W3Au2Al9 (#71) / ML-r2SCAN / wavelength (dip in reflectance): 504 nm
Im-3m Na(100) on I4/mmm TiAl3(112) / ML-r2SCAN+rVV10 / contact potential: -1.59 eV
Hg3Te2S (#194) / ML-r2SCAN+rVV10 / cohesive energy: 1.79 eV/atom
Ge3TeSe2 (#62) / ML-HSE06 / estimated least direct gap: 0.87 eV
Eu2Ni3Te2O12 (#2), T = 300 K / ML-r2SCAN+U / median lifetime (heat carriers): 13.2 ps
ZrPt2Al (#123) / ML-r2SCAN / reflectance (633 nm): 54.5 %
GeTi3O8 (#154), T = 300 K / ML-r2SCAN / frequency below which heat is carried (90%): 242 cm-1
Pd3As2Se8 (#164), Se self-interstitial, at the defect's most favorable μ limit / ML-r2SCAN+rVV10 with HSE06 band edges (remark: further charges may be stable) / formation energy with Fermi level at valence band top (charge +1): 0.85 eV
C24H22N4O8S2 (P-1) / ML-r2SCAN+rVV10 / cohesive energy with spin-orbit coupling: 4.99 eV/atom
ordered Mg0.5Zn0.5La2 (#140) / ML-r2SCAN / mean sound speed: 1.90 km/s
Nb2NiRuSn2 (I-42d) / ML-r2SCAN / distance to the next conduction band: 0.00 eV
Ni4Ta2O9 (Pbcn) / ML-r2SCAN+U / Debye temperature of the mean phonon frequency: 689 K